Sr<sub>2</sub>Au<sub>4</sub>Ge<sub>3</sub>Si [C2/m], Sr and Au on each other's sites, charge: 0
functional: ML-r2SCAN
formation energy of a close antisite pair: 2.56 eV

amorphous SiO<sub>2</sub>/HfO<sub>2</sub> stack with an oxide layer whose cations are 75% cesium and 25% polonium
functional: ML-r2SCAN
remark: a learned potential made the glass; this method failed a lab check; the HfO2 is largely crystalline
ΔV<sub>th</sub>: -1.936 V

K<sub>8</sub>In<sub>2</sub>GeCl<sub>12</sub> [P-1]
functional: ML-r2SCAN+rVV10
electron band mass: 1.80 m0

CaMgAuAl [Amm2], (010) surface
functional: ML-r2SCAN
workfunction: 3.18 eV